Output of a DFT surrogate for real and hypothetical materials.

ordered In0.5Al0.5N in Pmc21, orthorhombic, neutral nitrogen vacancy, N-rich / ML-r2SCAN / net moment change: 0.07 μ_B
Hf2ZrPt4Sb4 in I-42m / ML-r²SCAN shifted to the HSE06 gap / linear absorption coefficient (direct transitions, 589 nm): 8.2 per μm
Hf3Co2Al4 in C2/m / ML-r2SCAN / reflectance at the dip: 46.3 %
Cs2NiCl4F2 in C2/m, monoclinic / ML-r²SCAN+rVV10 / spacing between the uppermost valence band and the next one of like spin: 0.115 eV
LaYO4 in P2/c, monoclinic / ML-r2SCAN / highest polar longitudinal optical phonon frequency: 793 cm-1
LaPdPb in P-62m, hexagonal / ML-r2SCAN / density of states at the Fermi level: 0.285 per eV per atom
ZnCoF4 in C2221 / ML-r²SCAN+U+rVV10 shifted to the HSE06 gap / index of refraction for c-polarized light (589 nm): 1.55
Pb2(BO3)Br in P321, trigonal, aluminum on the boron site, in the growth that favours it most / ML-r²SCAN with HSE06 band edges (remark: further charges may be stable) / formation energy at the VBM for charge state -1: 5.24 eV